{"formula": "CoPt3", "sg": "Pm-3m", "xc": "ML-r2SCAN", "centroid of the phonon DOS [cm^-1]": 135}
{"formula": "Ca₄Si₅Ge₅N₁₆", "sg": "Pmn2₁", "xc": "ML-r2SCAN", "centroid of the phonon DOS [cm^-1]": 479}
{"formula": "Ni₃S₂", "sg": "R32", "xc": "ML-r2SCAN", "centroid of the phonon DOS [cm^-1]": 242}
{"formula": "SrCaTeSe", "sg": "Pnma", "xc": "ML-r2SCAN", "centroid of the phonon DOS [cm^-1]": 121}
{"formula": "YTiO₃", "sg": "Pnma", "xc": "ML-r2SCAN+U", "centroid of the phonon DOS [cm^-1]": 340}
{"formula": "LiVO₂(SeO₃)", "sg": "P2₁2₁2₁", "xc": "ML-r2SCAN", "centroid of the phonon DOS [cm^-1]": 394}
{"formula": "La3HfN4", "sg": "R-3m", "xc": "ML-r2SCAN", "centroid of the phonon DOS [cm^-1]": 240}
{"formula": "RbClO₄", "sg": "P6₃mc", "xc": "ML-r2SCAN", "centroid of the phonon DOS [cm^-1]": 432}